Properties predicted by machine learning for materials that may not exist

When Dy$_2$AlInO$_6$ (space group C2/m, monoclinic) is calculated with ML-r2SCAN+U, the mean electron effective mass is 0.44 electron masses.

We ran ML-r2SCAN with hybrid band edges on amorphous Zr$_{0.9}$Sc$_{0.1}$O$_{1.95}$/4H-SiC (remark: a learned potential made the glass; this method failed a lab check) and found that its electron barrier is 0.32 eV.